Estimates, from a fitted model

For each compound: ML-estimated band gap [eV]; ML-estimated high-frequency dielectric constant
Na0.9Rb0.1Br 6.8 2.5
MgPAgO4 4.5 3.0
NaPb2PS10 2.2 5.8
Sn0.08Ge1.92Sb2Te5 0.49 41
TeSi 1.0 14
SrNb6O12 0.38 10
BCCd3Cl2N 2.7 4.2
Tl2S2.92Se0.08 1.7 7.7